# Values estimated by a neural network for known or invented materials

formula & symmetry & system & method & remark & result \\
\hline
Rh(001) on Ta2O5(110) (B-type pentoxide structure) & - & - & ML-r2SCAN+rVV10 with HSE06 band edges & - & Ec − EF at the interface 2.04 eV \\
K2Si2Se5 & No. 15 & - & ML-r2SCAN+rVV10 & without LO-TO splitting & highest Γ-point phonon frequency 511 cm-1 \\
amorphous Sb62Mg30Y8 oxide & - & - & ML-r2SCAN & a learned potential made the glass & predicted bandgap with tail states 2.83 eV \\
Mg3Rh3Ga2 & No. 71 & (011) surface & ML-r2SCAN+rVV10 & - & electron work function 3.76 eV \\
CuSbTe2 & No. 62 & Te vacancy (V_Te), at the defect's most favorable μ limit & ML-r2SCAN+rVV10 with HSE06 band edges & further charges may be stable & formation energy (EF = Eg/2) 1.69 eV \\
Ba3La(GeN2)2F5 & No. 8 & diffusion of interstitial Ba, ion charge: 2, path: the easiest & ML-HSE06 on a learned potential's paths & - & migration barrier Em 0.74 eV \\
a-Si–Al–Ba–O (18.8 at.% Si, 15.4 at.% Al, 2.6 at.% Ba and 63.2 at.% O) & - & - & ML-r2SCAN & a learned potential made the glass & static relative permittivity 6.04 \\
rhombohedral KHoS2 (10-14) deposited on orthorhombic PdF4 (100) & - & - & ML-r2SCAN+rVV10 with HSE06 band edges & 4f levels left out & valence band offset of KHoS2 with respect to PdF4 1.53 eV \\
Nb2CS2–monolayer ZrSe2 interface & - & - & ML-r2SCAN+rVV10 & - & unrelaxed work of adhesion 0.27 J/m^2 \\
Y2W2S3 & No. 12 & - & ML-r2SCAN & - & electrical resistivity at 300 K 80 uOhm cm \\
YPd3 on 4H-SiC(000-1) & - & - & ML-r2SCAN & - & interface energy E_int 1.23 J/m^2 \\
a-GaAsSbTe (atomic ratio Ga:As:Sb:Te = 20:33:33:14) & - & - & ML-r2SCAN+D3 & a learned potential made the glass & predicted band gap Eg excluding band-tail states 1.17 eV \\
K5NpGaSe2S5 & No. 166 & (01-12) surface & ML-r2SCAN+rVV10 & - & ionisation energy 3.86 eV \\
MnCoGe2 & No. 12 & (20-1) surface & ML-r2SCAN & - & electron work function 4.56 eV \\
amorphous Cu58Hf28Si14 oxide & - & - & ML-r2SCAN+rVV10 & a learned potential made the glass & tensile modulus 94 GPa \\
AlSb0.375As0.625/Ga0.8125Al0.1875As interface, strained to InP (001) & - & - & ML-HSE06 with spin–orbit coupling & this method failed a lab check & valence band offset of AlAs0.625Sb0.375 with respect to Al0.1875Ga0.8125As -0.16 eV \\
Ba24Nb15VO64 & No. 160 & - & ML-r2SCAN & without LO-TO splitting & highest Γ-point phonon frequency 863 cm-1 \\
β-In0.25Ga1.75O3/β-Al1.5Ga0.5O3 on β-Al0.75Ga1.25O3(010) & - & - & an ML model of a dielectric-dependent hybrid with spin–orbit coupling & this method failed a lab check & conduction band offset of β-Al1.5Ga0.5O3 with respect to β-In0.25Ga1.75O3 1.83 eV \\
LaIrCuIn5 & Imm2 & (011) surface & ML-r2SCAN & - & electron work function 3.59 eV \\
β-Al0.75In0.5Ga0.75O3/β-Ga0.5Al1.5O3 interface, strained to β-Ga2O3 (−201) & - & - & an ML model of a dielectric-dependent hybrid with spin–orbit coupling & this method failed a lab check & conduction band offset of β-Al1.5Ga0.5O3 with respect to β-Al0.75In0.5Ga0.75O3 1.01 eV \\
As2S3 & P21/c & (010) surface & ML-r2SCAN+rVV10 & - & ionisation energy 6.00 eV \\
ScInO2 & No. 166 & (10-110) surface & ML-r2SCAN & - & γ_surf 0.62 J/m^2 \\
Y2Rh6Si & Fm-3m & - & ML-r2SCAN & - & modulus of elasticity in shear 65 GPa \\
ZrNb2SiC & No. 63 & - & ML-r2SCAN & - & electrical resistivity at 300 K 29.5 uOhm cm \\
Li2TiN2 & No. 19 & - & ML-r2SCAN & - & heat of formation -1.20 eV atom⁻¹ \\
Ca3SiO5 & No. 186 & vanadium substitutional on Si, at the defect's most favorable μ limit & ML-r2SCAN with HSE06 band edges & further charges may be stable & formation energy (EF = Eg/2) 0.17 eV \\
CaVSi2O7 & No. 5 & - & ML-r2SCAN+U & - & B0 160 GPa \\
a-Zr–Ga–O–N (34 at.% Zr, 1.4 at.% Ga, 53.6 at.% O and 11 at.% N) & - & - & ML-r2SCAN+rVV10 & a learned potential made the glass & mass density ρm 5.54 g/cm3 \\
a-GaGeTeSe (atomic ratio Ga:Ge:Te:Se = 15:18:11:56) & - & - & an ML model of a learned potential & - & ρ_mass 4.48 g/cm3 \\
Tl2GeTe4 & Pnma & (100) surface & ML-r2SCAN+rVV10 & - & ionisation energy 4.78 eV \\
a-SnSe (atomic ratio Sn:Se = 22:78) & - & - & ML-r2SCAN+rVV10 & a learned potential made the glass & ΔE_form -0.14 eV atom⁻¹ \\
CaTi(SO4)3 & R3c & - & ML-HSE06 & - & predicted bandgap energy 4.07 eV \\